Surrogate-model predictions for real and hypothetical materials (not calculations).

## Ta2Mo2O11 in R-3m, Ta and Mo on each other's sites, charge: 0
ML-r2SCAN+rVV10 results
total energy change on exchanging the positions of two nearby atoms: 1.88 eV

## MgGeO₃ in Pnma, Ge and Mg on each other's sites, charge: 0
ML-r2SCAN meta-GGA results
total energy change on exchanging the positions of two nearby atoms: 2.18 eV